Within ML-r2SCAN with HSE06 band edges, O on S's site in Cu2InGaS4 (I-4) (in the growth that favours it most) (remark: further charges may be stable) is found to have a formation energy with Fermi level in mid gap of 0.70 eV.
Within ML-r2SCAN+rVV10 with HSE06 band edges, the ZrO2(001) (baddeleyite type)/Zr(0001) interface is found to have an electron barrier of 0.85 eV.
Within an ML model of a learned potential, silicon lanthanum oxide glass (La/(Si+La) = 0.07) is found to have a density of 2.45 g/cm³.
Within ML-r2SCAN, SrCF (C2/m) is found to have a bulk modulus of 56 GPa.
Within ML-r2SCAN+rVV10 with HSE06 band edges, P63/mcm Sc5Si3(10-10) on R-3m Ba3P2O8(0001) (remark: this method failed a lab check) is found to have an electron barrier of 1.40 eV.
YAl3(GaO3)4 (C2/c) was studied in ML-r2SCAN, where its shear modulus equals 87 GPa.
the Sn(101)–1L MoTe2 interface was studied in ML-r2SCAN+rVV10 with HSE06 band edges (remark: this method failed a lab check), where its electron barrier equals 0.57 eV.
A lithium atom occupying a magnesium lattice site in Mg3Al14O24 (Cm) (growth conditions giving the lowest defect formation energy) was studied in ML-r2SCAN with HSE06 band edges (remark: further charges may be stable), where its formation energy with Fermi level in mid gap equals -0.24 eV.
Within ML-r2SCAN with HSE06 band edges, a sulfur atom occupying an arsenic lattice site in skutterudite iridium triarsenide (growth conditions giving the lowest defect formation energy) (remark: further charges may be stable) is found to have a formation energy with Fermi level in mid gap of 0.78 eV.
Within ML-r2SCAN, Fe3Mg on top of amorphous ZrO2 (remark: a learned potential made the glass) is found to have a unrelaxed work of separation of 2.20 J/m².
2L-FeGeTe3 was studied in ML-r2SCAN+rVV10 (remark: this method failed a lab check), where its work of separation equals 0.306 J/m².
Within ML-r2SCAN, La3Ag3Se4S2 (P2_1/c) (for T = 300 K) is found to have an isotopically pure lattice thermal conductivity of 0.75 W/(m K).